Output of a DFT surrogate

[ML-HSE06 hybrid DFT] Zn2TaN3 (space group Cmc21), W on Ta's site (remark: further charges may be stable): (+/0) defect level above the top of the valence band = 2.76 eV
[ML-HSE06 hybrid DFT] monoclinic Cu2SiS3 (space group Cc, No. 9), Mg(Cu) (remark: further charges may be stable): (+/0) defect level above the top of the valence band = 2.22 eV
[ML-DD-RSH-CAM] cubic calcium orthosilicate (space group Fd-3m, No. 227), V(O) (remark: further charges may be stable): (+/0) defect level above the top of the valence band = 4.87 eV
[ML-r²SCAN with HSE06 band edges] RbNa4TaO5 (space group P-1), interstitial O (remark: further charges may be stable): (+/0) defect level above the top of the valence band = 0.61 eV
[ML-DD-RSH-CAM] tetragonal ZnLaPO (space group P4/nmm, No. 129), P(O) (remark: further charges may be stable): (+/0) defect level above the top of the valence band = 1.10 eV
[ML-DD-RSH-CAM] tetragonal YCeO2Br2 (space group P4mm, No. 99), V(Y) (remark: further charges may be stable): (+/0) defect level above the top of the valence band = 1.54 eV
[ML-r²SCAN+rVV10 with HSE06 band edges] orthorhombic Ba3GeO (space group Pnma, No. 62), V(O) (remark: further charges may be stable): (+/0) defect level above the top of the valence band = 0.43 eV
[ML-r²SCAN with HSE06 band edges] triclinic Ga3InO6 (space group P-1, No. 2), F(O) (remark: further charges may be stable): (+/0) defect level above the top of the valence band = 3.72 eV
[ML-r²SCAN+rVV10 with HSE06 band edges] orthorhombic ZnY2Se4 (space group Cmcm, No. 63), Sn(Zn) (remark: further charges may be stable): (+/0) defect level above the top of the valence band = 1.15 eV
[ML-HSE06 hybrid DFT] orthorhombic Sr7GeN6 (space group Pbcn, No. 60), O(N) (remark: further charges may be stable): (+/0) defect level above the top of the valence band = 2.20 eV
[ML-HSE06 hybrid DFT] cubic TiCa3BaAs4 (space group P-43n, No. 218), H(As) (remark: further charges may be stable): (+/0) defect level above the top of the valence band = 1.16 eV
[ML-r²SCAN with HSE06 band edges] Cu2GaAlCl4 (space group P-3m1), Ag on Ga's site (remark: further charges may be stable): (+/0) defect level above the top of the valence band = 0.35 eV